At the ML-DFT (r2SCAN) level, Sr3Ga2O6 in R-3 shows a direction-averaged phonon thermal conductivity of the isotopically pure crystal at 300 K from the Boltzmann transport equation with r2SCAN of 1.63 W/(m·K).